Rough figures, taken from calculations and perturbed at random.

The approximate DFT (r2SCAN) binding energy (positive if they attract) (Mg_In(-1) + v_In(0) → Mg_In–v_In(-1)) for the complex formed by magnesium incorporated on the indium sublattice and a vacancy on the indium sublattice in c-indium oxide is 0.2 eV.
Approximate hybrid DFT (HSE06) predicts the binding energy (positive if they attract) (v_O(+1) + v_O(+2) → v_O–v_O(+3)) for the complex formed by a vacancy on the oxygen sublattice and a vacancy on the oxygen sublattice in baddeleyite (zirconia) to be about -0.14 eV.
System: the complex formed by nitrogen incorporated on the oxygen sublattice and a vacancy on the oxygen sublattice in o-hafnium oxide (Pca2_1, #29) (remark: N_O–v_O(+5) may not be converged; a level of N_O–v_O may be missing); functional: approximate hybrid DFT (HSE06); binding energy (positive if they attract) (N_O(+3) + v_O(+2) → N_O–v_O(+5)): about -0.5 eV.
Entry for the complex formed by beryllium incorporated on the boron sublattice and carbon incorporated on the nitrogen sublattice in hexagonal boron nitride: approximate hybrid DFT (HSE06) binding energy (positive if they attract) (Fermi level at the conduction band's bottom) = about -1.94 eV.
With exchange and correlation described by approximate hybrid DFT (HSE06), the binding energy (positive if they attract) (Fermi level at mid-gap) for the complex formed by a substitutional arsenic dopant and a substitutional gallium dopant in Si (silicon) is 1.3 eV.
At the approximate PBE0 level, the binding energy (positive if they attract) (Ca_Y(0) + Ca_Y(0) → Ca_Y–Ca_Y(0)) for the complex formed by calcium incorporated on the yttrium sublattice and calcium incorporated on the yttrium sublattice in cubic yttrium oxide (Ia-3, #206) is about 0.93 eV.
Estimated binding energy (positive if they attract) (P_C(0) + C_i(-1) → P_C–C_i(-1)) for P on C's site next to interstitial C in C (Fd-3m) (remark: the host may rearrange around P_C–C_i(-1)) (approximate hybrid DFT (HSE06)): about 5.7 eV.
Entry for the complex formed by germanium incorporated on the gallium sublattice and zirconium incorporated on the gallium sublattice in monoclinic gallium oxide: approximate hybrid DFT (HSE06) binding energy (positive if they attract) (Fermi level at mid-gap) = -0.16 eV.
Property: binding energy (positive if they attract) (Ga_Si(-1) + Sn_Si(-1) → Ga_Si–Sn_Si(-2)); system: Ga on Si's site next to Sn on Si's site in alpha-quartz SiO2 (P3221) (remark: some electrons of Ga_Si–Sn_Si(-2) may be the host's own); approximate DFT (r2SCAN) value: about -0.73 eV.
In this work, the binding energy (positive if they attract) (C_Si(0) + Na_i(0) → C_Si–Na_i(0)) for the complex formed by carbon incorporated on the silicon sublattice and a sodium interstitial defect in alpha-quartz silica (remark: C_Si–Na_i can rearrange into a lower defect) at the approximate hybrid DFT (HSE06) level is 1.48 eV.
The approximate PBE0 prediction for the binding energy (positive if they attract) (Ga_Zr(-1) + Ta_Zr(+1) → Ga_Zr–Ta_Zr(0)) of Ga on Zr's site next to Ta on Zr's site in monoclinic ZrO2 (P21/c) is 0.12 eV.
We consider the complex formed by indium incorporated on the zinc sublattice and magnesium incorporated on the zinc sublattice in ZnO (zinc oxide), for which the approximate hybrid DFT (HSE06) binding energy (positive if they attract) (Fermi level at mid-gap) is 0.43 eV.
We report the approximate hybrid DFT (HSE06) binding energy (positive if they attract) (Mg_In(0) + v_In(+1) → Mg_In–v_In(+1)) for the complex formed by magnesium incorporated on the indium sublattice and a vacancy on the indium sublattice in cubic indium oxide (remark: the host may rearrange around Mg_In–v_In(+1); the host may rearrange around v_In(+1)) as about 1.1 eV.
